Estimates, from a fitted model

ML-estimated volume per atom [Å³/atom]:
Sr5.95Ba1.05Cu44As23 = 16.4
CaCdAu intermetallic (Pnma) = 23
HfGa2H2W2O12 = 12.2
Lu4SiPd = 23
Ca2BiSSeO10 = 13.3
ZnNiTeCl2O3 = 17.5
Sr2V4Cd3O15 (strontium vanadium cadmium oxide) = 13.9
Nd2Os3Ge5 = 17.9
Pr2ScTaO7 (praseodymium scandium tantalum oxide) = 13.4
bromine pentoxide (Br2O5) (P6_3/mmc) = 15.9
TaSe1.17Te0.83 = 24
LiSm2NbO6 (lithium samarium niobium oxide) = 12.3
SrCaNbAlO6 = 11.5
AlAsBeP2Si = 18.5
LaZn3N0.6P2.4 = 18.9
Cs3Mn3Te4O16 = 15.3
Na2Bi2B2O7 = 13.0
Ba3Na2V2Br4O7 = 21
MnNaNbO4 (manganese sodium niobium oxide) = 12.2
KTbSe2 = 29
EuBi2 intermetallic = 32
InCuMo2N8 (indium copper molybdenum nitride) = 13.4
Tb2TeO6 = 13.3
Mn2F (manganese fluoride) = 13.0
NaVO2H2 = 9.9
Cs3Cu2IrO6 (cesium copper iridium oxide) = 19.5
LuCo2O4 (lutetium cobalt oxide) = 10.9
CuH6C2S2O6 = 10.4
Ba3V6Fe2H6O18 = 11.7
Si20H22N2O = 15.0
LaScS3 (lanthanum scandium sulfide) = 22
Ce4Mo6O19 = 12.5